compound  space group  system  functional  remark  result
orthorhombic Rb₂ZnCl₄ (001) deposited on antifluorite Na₂Te (111), fit 2  -  -  ML-r2SCAN+rVV10 with HSE06 band edges  -  VBM of Rb₂ZnCl₄ relative to Na₂Te -3.22 eV
In2SnS  R3m  neutral In vacancy, In-rich  ML-r2SCAN+rVV10  -  E_f 0.55 eV
monoclinic ordered WSe₀.₅S₁.₅  Pm  Mn incorporated on the Se sublattice  ML-r2SCAN+rVV10 with HSE06 band edges  further charges may be stable  (0/1−) thermodynamic transition level above the valence band edge 0.83 eV
Ni2WSb  Fm-3m  W and Sb on each other's sites, charge: 0  ML-DFT-r2SCAN  -  antisite pair formation energy (nearby sites) 1.11 eV
orthorhombic CaB₂O₄ (001) with a cubic Cu₃Au (100) overlayer  -  -  ML-r2SCAN+rVV10 with HSE06 band edges  this method failed a lab check  n-type Schottky barrier height 2.93 eV
crystalline PtRu gate electrode on amorphous ZrO₂  -  -  ML-DFT-r2SCAN  a learned potential made the glass  unrelaxed Wad 1.59 J/m²
InP with an amorphous Ge₀.₇Al₀.₃O₁.₃₅P₀.₃₄ overlayer  -  -  ML-r2SCAN with hybrid band edges  a learned potential made the glass; this method failed a lab check  CBM of Ge₀.₇Al₀.₃O₁.₃₅P₀.₃₄ relative to InP 2.58 eV
ZrNi2Si2 on GaP(110)  -  -  ML-r2SCAN with HSE06 band edges  this method failed a lab check  n-type Schottky barrier height 1.18 eV
amorphous As24Ge53Te23  -  -  ML-r2SCAN+rVV10  a learned potential made the glass  formation energy relative to the pure elements 0.11 eV per atom
monoclinic Ba₆Pd₂As (barium palladium arsenide)  C2/m  (201) slab  ML-RPBE  -  Ead of H using RPBE -0.42 eV
LaSe2  P21/c  interstitial H, in the growth that favours it most  ML-r2SCAN+rVV10 with HSE06 band edges  further charges may be stable  formation energy (EF = Eg/2) 1.70 eV
amorphous Mg0.7La0.3O1.15 on GaN  -  -  ML-r2SCAN with hybrid band edges  a learned potential made the glass; this method failed a lab check  CBM of Mg₀.₇La₀.₃O₁.₁₅ relative to GaN 1.32 eV
triclinic FeWO₃ (iron tungsten oxide)  P1̄  -  ML-r2SCAN+U  -  hole eff. mass 6.6 mₑ
monoclinic Na₃Tm₂InO₆ (sodium thulium indium oxide)  C2/m  In monovacancy, at the allowed chemical potentials that minimize its formation energy  ML-r2SCAN+rVV10 with HSE06 band edges  further charges may be stable  formation energy (EF = Eg/2) 2.78 eV
Ta (110)/ζ-Fe2N-type V₂C (111) stack  -  -  ML-r2SCAN+rVV10  this method failed a lab check  interfacial cleavage energy 4.56 J/m²
Mg5I2O12  R-3m  -  ML-DFT-r2SCAN  -  E_f -1.77 eV per atom